ML estimates for real and hypothetical materials (not calculations)

According to ML-r²SCAN, Pt6GaSi (space group P4/mmm) has a universal anisotropy index (5G_V/G_R + K_V/K_R − 6) of 0.210.

According to ML-r²SCAN and PBEsol+U, Cu4FeGe2O7 (space group C2) has a maximum piezoelectric strain constant in shear of 4.2 pC/N.

At the ML-r²SCAN level, La2Rh5Cu5 (space group Cmmm) shows a Debye temperature of 327 K.

According to ML-r²SCAN+U+rVV10, WBrF3 (space group P-1) has a mass density of 5.88 g/cc.

At the ML-r²SCAN level, KPaOS2 (space group P4/mmm) shows a m_h* (ab plane) of 0.47 mₑ.

At the ML-r²SCAN level, Y2Ni6Ge3 (space group P-62m) shows a transverse contraction ratio of 0.332.

At the ML-r²SCAN level, Cs3GaO3 (space group C2/m) shows a highest lattice vibrational frequency of 631 1/cm.

At the ML-r²SCAN+rVV10 level, Al4Bi3As (space group P-43m) shows a highest lattice vibrational frequency of 346 1/cm.

According to ML-r²SCAN+U shifted to the HSE06 gap, CoSc(PO4)2 (space group P1) has an index of refraction at 589 nm of 2.01.

At the ML-r²SCAN level, TiV2B6 (space group P6/mmm) shows a real relative permittivity (n² − k²) at 633 nm of -3.3.

At the ML-r²SCAN level, SrSb3O7 (space group Pnma) (at 300 K) shows a Wigner coherence term as a percentage of total κ_L of 20.4.

According to ML-r²SCAN+rVV10 shifted to the HSE06 gap, TlCrO3 (space group R-3) has a predicted optical absorption onset relative to E_g of 0.643 eV.